ML estimates:

Calculations on a-Hf$_{37}$Zr$_{31}$O$_5$H$_{27}$ (ρ = 2.217 g/cm³) with ML-r2SCAN (remark: a learned potential made the glass) yield a dielectric constant κ (static) of 16.7. With ML-r2SCAN, we obtain for a neutral B vacancy in AgBi8Sc7(BO3)16 [P21] (B-rich) a defect formation enthalpy ΔH$_f$ of 8.07 eV. With an ML model of a learned potential, we obtain for amorphous Si66Ta20Ti14 oxide a specific mass of 3.28 g cm⁻³. With ML-r²SCAN with HSE06 band edges, we obtain for Co on Sc's site in ScAlTeO6 [P-31c] (in the growth that favours it most) (remark: further charges may be stable) a defect formation energy at mid-gap of 0.93 eV. With ML-r2SCAN, we obtain for the (10-10) surface of SrAu2 [P6/mmm] a surface energy γ of 0.87 J m⁻². Calculations on Zn$_3$Cd$_3$Sb$_4$N$_2$F$_8$ [R$\bar{3}$m, No. 166] with ML-r2SCAN (remark: without LO-TO splitting) yield a maximum zone-center phonon frequency (no LO-TO splitting) of 615 cm-1. With ML-r2SCAN, we obtain for Nd3BiO6 [Ccc2] (remark: 4f levels left out) a predicted band gap of 2.91 eV. With ML-r²SCAN+rVV10, we obtain for the (010) surface of HfMoBi4 [Cm] a workfunction of 4.26 eV.